formula & space group & method & estimated band gap [eV] \\
\hline
Cd2CrSbO6 & P21/m & ML-HSE06 hybrid DFT & 2.44 \\
orthorhombic ordered KAl$_3$Se$_{1.5}$S$_{4.5}$ & No. 70 & ML-HSE06 hybrid DFT & 3.27 \\
hexagonal Ge$_2$LiNa$_5$S$_7$ & No. 173 & ML-DD-r2SCANH with spin-orbit coupling & 4.58 \\
rhombohedral AgAsGe & No. 160 & ML-HSE06 hybrid DFT & 0.33 \\
monoclinic Bi$_2$Cs$_4$O$_5$ & No. 8 & ML-HSE06 hybrid DFT & 3.86 \\
orthorhombic F$_4$MnNa & No. 66 & ML-HSE06 hybrid DFT & 4.08 \\
rhombohedral CFN$_2$Nb & No. 148 & ML-HSE06 hybrid DFT & 1.54 \\
CsClO4 & P4/nmm & ML-HSE06 hybrid DFT & 7.71 \\
monoclinic CuMoO$_{12}$P$_3$V & No. 15 & ML-DD-r2SCANH with spin-orbit coupling & 2.50 \\
monoclinic Cl$_6$HInRb$_2$ & No. 8 & ML-HSE06 hybrid DFT & 4.71 \\
monoclinic Bi$_2$Lu$_{14}$O$_{16}$S$_7$Se & No. 11 & ML-G0W0 with spin-orbit coupling & 2.72 \\
NiSO4·F2O & C2/c & ML-HSE06 hybrid DFT & 3.37 \\
Mg7In8AgF40 & P-1 & ML-HSE06 hybrid DFT & 2.92 \\
K6Sn2I5Cl5 & P21/c & ML-HSE06 hybrid DFT & 3.32 \\
Al2InAs2N & Imm2 & ML-HSE06 hybrid DFT & 0.96 \\
YMgInS4 & Imma & ML-HSE06 hybrid DFT & 1.97 \\